Approximate values from a learned model (not simulated directly):

Na$_4$Cr$_2$BiSbO$_{11}$ (space group P$\bar{1}$, no. 2), neutral O-site vacancy (VO), μ_O at the O-rich limit by ML-r2SCAN+U → defect formation enthalpy ΔH$_f$ 2.81 eV
Ba$_3$Sn$_2$O$_7$ (space group Cmcm, no. 63), Sn_Ba–Ba_Sn double antisite, charge: 0 by ML-DFT (r2SCAN) → swap energy ΔE$_{swap}$ for two nearby atoms 4.52 eV
1L-SnSe supported on Pt (100) by ML-r2SCAN+rVV10 with HSE06 band edges (remark: this method failed a lab check) → electron barrier height 0.67 eV
Cs$_2$K$_2$MgIn$_2$As$_4$ (space group Pbcm, no. 57) by ML-r2SCAN+rVV10 → estimated electronic band gap 1.14 eV
Li4MnAlO6 (space group C2), (20-3) surface by ML-RPBE → RPBE-calculated hydrogen adsorption energy ΔE_H* -1.88 eV
1L-GeSe supported on PdBi$_2$ by ML-r2SCAN+rVV10 with HSE06 band edges (remark: this method failed a lab check) → electron barrier height 0.73 eV
Ba$_3$Bi$_2$O$_5$Se (space group P4/mmm, no. 123), evaluated at temperature T = 300 K by ML-DFT (r2SCAN) → isotope-pure lattice thermal conductivity (LTC) 1.66 W/m·K
BAs (001) with a Ti$_3$Pd$_5$ overlayer by ML-DFT (r2SCAN) → interface energy per unit area 0.57 J/m²
AgScS$_2$ (space group P4$_1$22, no. 91) by ML-hybrid DFT (HSE06) → estimated electronic band gap 2.09 eV
bilayer IrNiS4 by ML-r2SCAN+rVV10 (remark: this method failed a lab check) → W$_{sep}$ 0.647 J/m²
HfO$_2$ (10$\bar{1}$) (P2$_1$/c) covered by Tl$_2$O (0001) (R$\bar{3}$m) by ML-r2SCAN+rVV10 (remark: this method failed a lab check) → ideal work of separation 0.51 J/m²
Cmcm ZrSi2(010) on F-43m InP(100) by ML-r2SCAN+rVV10 (remark: this method failed a lab check) → ideal work of separation 2.39 J/m²
Ho$_3$Ni$_6$In$_2$ (space group Im$\bar{3}$m, no. 229) by ML-DFT (r2SCAN) → room-temperature resistivity 94 μΩ-cm
1L-GaTe supported on NbN (100) by ML-r2SCAN+rVV10 with HSE06 band edges (remark: this method failed a lab check) → electron barrier height 0.28 eV
P63/mmc CuAlO2(11-20) on Fm-3m CaF2(110), fit 2 by ML-r2SCAN+rVV10 with HSE06 band edges → valence-band offset (CuAlO$_2$ minus CaF$_2$) 4.81 eV
NH$_4$SmHP$_3$O$_{10}$ (space group P$\bar{1}$, no. 2) by ML-hybrid DFT (HSE06) (remark: 4f levels left out) → estimated electronic band gap 7.56 eV
Ba$_2$SrCa$_2$ (space group C2/m, no. 12) by ML-DFT (r2SCAN) → formation enthalpy 0.03 eV atom⁻¹
NiAl (110) (Pm$\bar{3}$m) deposited on GaAs (100) (F$\bar{4}$3m) by ML-r2SCAN+rVV10 with HSE06 band edges (remark: this method failed a lab check) → electron barrier height 0.95 eV
RaNd$_2$PdO$_5$ (space group P4/mbm, no. 127) by ML-DFT (r2SCAN) → ε$_s$ 23.2
C$_2$H$_4$N$_8$O$_2$K$_2$ (space group P2$_1$/c, no. 14) by ML-r2SCAN+rVV10 → electron effective mass m* 7.2 m0
amorphous Ge$_{34}$Se$_{31}$S$_{35}$ by ML-DFT (r2SCAN) (remark: a learned potential made the glass) → static relative permittivity ε$_r$ 7.36
AlGe2SbTe6 (space group R3), temperature: 300 by ML-r2SCAN+rVV10 → directionally averaged lattice thermal conductivity κ$_l$ at 300 K for a monoisotopic composition (Peierls–Boltzmann equation, r2SCAN) 2.24 W/m·K
Nd$_{12}$MnO$_{20}$ (space group C2, no. 5) by ML-hybrid DFT (HSE06) (remark: 4f levels left out) → estimated electronic band gap 3.49 eV
Li$_2$CuP$_2$O$_7$ (space group Imma, no. 74), evaluated at temperature T = 300 K by ML-DFT (r2SCAN) → isotope-pure lattice thermal conductivity (LTC) 3.8 W/m·K
Zn$_2$ScTaO$_6$ (space group P2$_1$/c, no. 14) by ML-DFT (r2SCAN) → shear modulus of elasticity 91 GPa
Mn$_3$O$_2$F$_4$ (space group P2$_1$/c, no. 14) by ML-r2SCAN+U → estimated electronic band gap 0.39 eV
BeMnP2 (space group Cmcm), (041) surface by ML-DFT (r2SCAN) → electron work function 4.99 eV
VP on AlSb(001) by ML-DFT (r2SCAN) → interface energy per unit area 1.44 J/m²
Sc$_2$MgTe$_4$ (space group Pnma, no. 62) by ML-DFT (r2SCAN) → directionally averaged lattice thermal conductivity κ$_l$ at 300 K for a monoisotopic composition (Peierls–Boltzmann equation, r2SCAN) 2.36 W/m·K
Ta$_3$Mg deposited on amorphous HfSiO$_4$ by ML-DFT (r2SCAN) (remark: a learned potential made the glass) → unrelaxed work of adhesion 1.63 J/m²
Fr$_3$OH(211) surface (space group Pm$\bar{3}$m, no. 221) by ML-DFT (r2SCAN) → ionization energy 2.12 eV
CoNiGe2 (space group Pmn21), (100) surface by ML-DFT (r2SCAN) → surface formation energy 1.81 J/m²